# Surrogate-model predictions for known or invented materials

crystal; functional; remark; result
SnF4(001) [I4/mmm]/SrBiS3(010) [P2_1/c] heterointerface; ML-r2SCAN+rVV10 with HSE06 band edges; -; conduction band step from SrBiS3 to SnF4 -1.0 eV
GeS(001) [Pnma]/BaSnO3(100) [Pm-3m] heterointerface; ML-r2SCAN+rVV10 with HSE06 band edges; -; conduction band step from BaSnO3 to GeS 1.4 eV
Li3NbO4(100) [I-43m]/Bi2Te3(0001) [R-3m] heterointerface; ML-r2SCAN+rVV10 with HSE06 band edges; -; conduction band step from Bi2Te3 to Li3NbO4 3.2 eV
BaZrO3(100) [Pm-3m]/Cu2HgGeS4(001) [I-42m] heterointerface; ML-r2SCAN+rVV10 with HSE06 band edges; -; conduction band step from Cu2HgGeS4 to BaZrO3 2.2 eV
Sr2GeSe4(100) [Ama2]/ScAl3N4(010) [Cm] [wurtzite (11-20)] heterointerface; ML-r2SCAN+rVV10 with HSE06 band edges; -; conduction band step from ScAl3N4 to Sr2GeSe4 -2.1 eV
I4/mmm CaO2(001) on Fm-3m LiF(100); ML-r2SCAN+rVV10 with HSE06 band edges; -; conduction band step from LiF to CaO2 -3.3 eV
Ge4As2Te7(0001) [R-3m]/Si2N2O(110) [Cmc2_1] heterointerface; ML-r2SCAN+rVV10 with HSE06 band edges; -; conduction band step from Si2N2O to Ge4As2Te7 -4.4 eV
P-4m2 AlGaAs2(100) [zincblende (110)] on P63/mmc NbS2(0001); ML-r2SCAN+rVV10 with HSE06 band edges; -; conduction band step from NbS2 to AlGaAs2 1.0 eV
Immm LiC(011) on P63/m Si3N4(0001); ML-r2SCAN+rVV10 with HSE06 band edges; -; conduction band step from Si3N4 to LiC -3.2 eV
RbDyO2(0001) [R-3m]/Y2MoO6(100) [C2/c] heterointerface; ML-r2SCAN+rVV10 with HSE06 band edges; 4f levels left out; conduction band step from Y2MoO6 to RbDyO2 3.5 eV
TiO2(110) [P4_2/mnm]/HgCdO2(010) [C2/m] heterointerface; ML-r2SCAN+rVV10 with HSE06 band edges; -; conduction band step from HgCdO2 to TiO2 0.8 eV
Fm-3m CsF(110) on P-43m Cu3NbSe4(110); ML-r2SCAN+rVV10 with HSE06 band edges; -; conduction band step from Cu3NbSe4 to CsF 2.3 eV
Rb3AuO(110) [Pm-3m]/As2Se3(010) [P2_1/c] heterointerface; ML-r2SCAN+rVV10 with HSE06 band edges; -; conduction band step from As2Se3 to Rb3AuO 0.1 eV
R3m MoS2(0001) on P3121 GeO2(10-10), fit 2; ML-r2SCAN+rVV10 with HSE06 band edges; -; conduction band step from GeO2 to MoS2 -0.5 eV
Pnma Ca2Ge(011) on Fm-3m ScN(100); ML-r2SCAN+rVV10 with HSE06 band edges; -; conduction band step from ScN to Ca2Ge 0.7 eV
P-3m1 MgCl2(0001) on I-42d CuGaS2(110); ML-r2SCAN+rVV10 with HSE06 band edges; -; conduction band step from CuGaS2 to MgCl2 1.9 eV
K2Se(111) [Fm-3m]/Ba2ZrO4(001) [I4/mmm] heterointerface; ML-r2SCAN+rVV10 with HSE06 band edges; -; conduction band step from Ba2ZrO4 to K2Se -0.9 eV
SrHCl(001) [P4/nmm]/SrZnO2(001) [Pnma] heterointerface, coincidence cell 2; ML-r2SCAN+rVV10 with HSE06 band edges; -; conduction band step from SrZnO2 to SrHCl 1.1 eV
P63/mmc BaNiO3(10-10) on Pnma SrCaGe(001); ML-r2SCAN+rVV10 with HSE06 band edges; -; conduction band step from SrCaGe to BaNiO3 -0.4 eV
C2/c NdNbO4(010) on C2/c V2Se9(110); ML-r2SCAN+rVV10 with HSE06 band edges; 4f levels left out; conduction band step from V2Se9 to NdNbO4 1.1 eV
C2/m Al2O3(100) on F-43m BeS(110); ML-r2SCAN+rVV10 with HSE06 band edges; -; conduction band step from BeS to Al2O3 1.8 eV
BaTiO3(100) [Amm2]/Sb2S3(100) [Pnma] heterointerface; ML-r2SCAN+rVV10 with HSE06 band edges; -; conduction band step from Sb2S3 to BaTiO3 -0.1 eV
Nd2O3(01-11) [P-3m1]/SrMg2Sb2(0001) [P-3m1] heterointerface; ML-r2SCAN+rVV10 with HSE06 band edges; 4f levels left out; conduction band step from SrMg2Sb2 to Nd2O3 0.8 eV
Fm-3m MgO(100) on P63mc Al4SiC4(10-10); ML-r2SCAN+rVV10 with HSE06 band edges; -; conduction band step from Al4SiC4 to MgO 1.6 eV